Rough figures, taken from calculations and perturbed at random.

Going by approximate r²SCAN+rVV10 with HSE06 band edges, the valence band discontinuity ΔEv (positive if higher in PtSTe) for a bilayer with HfNI on top of PtSTe (remark: this method failed a lab check: barrier for holes) should be 0.43 eV.
Checked the approximate hybrid DFT (HSE06) metastable trap depth Ec − Et (0/+) for Si on Al's site next to a vacancy of Al in rhombohedral LaAlO3 (R-3c) (remark: the host may rearrange around Si_Al–v_Al(+1); the host may rearrange around Si_Al–v_Al(0)) and got about 3.90 eV.
Approximate DFT (r2SCAN) puts the 3D migration barrier for Be diffusing interstitially in SiC (F-43m, 3C, charge state +2) at about 2.3 eV.
With exchange and correlation described by approximate r²SCAN+rVV10 with HSE06 band edges, the valence band discontinuity ΔEv (positive if higher in ZnPS3) for a bilayer with MoSeTe on top of ZnPS3 (remark: this method failed a lab check: barrier for holes) is -1.7 eV.
Estimated pair binding energy (energy released on pairing) for neutral defects for In-site Mg adjacent to O-site F in bixbyite In2O3 (Ia-3) (approximate hybrid DFT (HSE06)): 2.4 eV.
Modelling Hf on La's site in hexagonal La2O3 (P-3m1) with approximate hybrid DFT (HSE06), one finds that the trap level Et − Ev (-/+) is about 4.57 eV.
The value we adopt for the approximate DFT (r2SCAN) grain-boundary segregation free energy ΔG_seg of Nb in hcp Co at 850 K is about -0.10 eV.
Note that the approximate hybrid DFT (HSE06) pair binding energy (energy released on pairing) for neutral defects for O in an interstitial position adjacent to Si-site Al in β-Si3N4 is about 1.33 eV.
For a vacancy on the Sc sublattice adjacent to Sc-site Si in cubic Sc2O3 (Ia-3) (remark: the host may rearrange around Si_Sc–v_Sc(+1)), the trap depth Ec − Et (2-/+) at the approximate hybrid DFT (HSE06) level of theory is 3.95 eV.
For the pair binding energy (energy released on pairing) for F_O⁺ + Y_Hf⁰ ⇌ (F_O-Y_Hf)⁺ for Hf-site Y adjacent to O-site F in baddeleyite-type HfO2, the approximate PBE0 value is 0.47 eV.
